At the ML-r2SCAN level, BaB₂O₄ (P1̄) shows a conduction-band effective mass of 0.7 m_0.
At the ML-r2SCAN level, ZrTe₂O₆ (P2) shows a conduction-band effective mass of 1.6 m_0.
At the ML-r2SCAN+rVV10 level, Li₆Na₈Ba₄K₄Se₁₃ (Im3̄) shows a conduction-band effective mass of 0.4 m_0.
According to ML-r2SCAN+rVV10, ZnCd₂As₆ (F222) has a conduction-band effective mass of 0.18 m_0.
According to ML-r2SCAN, GaSiO3 (P-31m) has a conduction-band effective mass of 0.4 m_0.
According to ML-r2SCAN, BiKSiO₄ (P31c) has a conduction-band effective mass of 0.8 m_0.
At the ML-r2SCAN+rVV10 level, ScC3N5 (P-6) shows a conduction-band effective mass of 1.1 m_0.
At the ML-r2SCAN level, GeWO5 (P3221) shows a conduction-band effective mass of 1.9 m_0.
According to ML-r2SCAN+rVV10, H₃₄C₂₀IBrO₆ (Pnma) has a conduction-band effective mass of 13 m_0.
According to ML-r2SCAN+rVV10, PaKSe₃ (Pm3̄m) has a conduction-band effective mass of 5 m_0.
According to ML-r2SCAN+rVV10, C₁₁H₉BrO₄ (P1) has a conduction-band effective mass of 7 m_0.
At the ML-r2SCAN level, ZrSi2GeO8 (I41/a) shows a conduction-band effective mass of 5 m_0.
At the ML-r2SCAN level, MoWNa₄O₈ (Cm) shows a conduction-band effective mass of 10 m_0.
At the ML-r2SCAN+rVV10 level, Ta₂Dy₆Cs₅I₁₂Cl₂₁ (P1̄) shows a conduction-band effective mass of 9 m_0.
At the ML-r2SCAN+U level, Na4DyCr3Cl16 (P42/mcm) shows a conduction-band effective mass of 6 m_0.
At the ML-r2SCAN+rVV10 level, Bi₂Hg₂Tl₈Cs₃Br₂₁ (P4̄2c) shows a conduction-band effective mass of 0.8 m_0.